Estimates for ideal, clean interfaces

Within ML-r2SCAN+rVV10, a Co<sub>2</sub>Al<sub>9</sub>(101)/Cu<sub>3</sub>Ge(001) stack is found to have a work of separation of 2.54 J/m².

Within ML-r2SCAN+rVV10, a NiMnSb(110)/YGe(111) stack is found to have a work of separation of 1.9 J/m².

P63/mmc Ru(10-11) on P4/mmm NbRu(110) was studied in ML-r2SCAN+rVV10, where its work of separation equals 5.54 J/m².

a ZrN(100)/FeNi<sub>3</sub>(100) stack was studied in ML-r2SCAN+rVV10, where its work of separation equals 3.09 J/m².

Within ML-r2SCAN+rVV10, a KLaTe<sub>2</sub>(01-12)/SrCaSi(001) stack is found to have a work of separation of 0.7 J/m².

Within ML-r2SCAN+rVV10, P42/mnm RuO2(100) on I4/mmm TaNi2(110) is found to have a work of separation of 3.95 J/m².

a BaPd(010)/MoSi<sub>2</sub>(001) stack was studied in ML-r2SCAN+rVV10, where its work of separation equals 1.58 J/m².

Pmmn Cu3Al(100) on Pm-3m LuMg(111) was studied in ML-r2SCAN+rVV10, where its work of separation equals 2.54 J/m².

Within ML-r2SCAN+rVV10, a TaO<sub>2</sub>(101)/CeO<sub>2</sub>(111) stack (remark: this method failed a lab check: work of separation) is found to have a work of separation of 2.3 J/m².

Within ML-r2SCAN+rVV10, a Na(100)/Pb<sub>2</sub>ZrTiO<sub>6</sub>(110) [perovskite (100)] stack (remark: this method failed a lab check: work of separation) is found to have a work of separation of 1.26 J/m².

Within ML-r2SCAN+rVV10, a Ti<sub>2</sub>InN(0001)/NaLuS<sub>2</sub>(10-14) stack (remark: this method failed a lab check: work of separation) is found to have a work of separation of 1.65 J/m².

an Ir(001) coating on MoO<sub>2</sub>(−101) was studied in ML-r2SCAN+rVV10 (remark: this method has passed no lab check, and failed one on pairs that react), where its work of separation equals 2.41 J/m².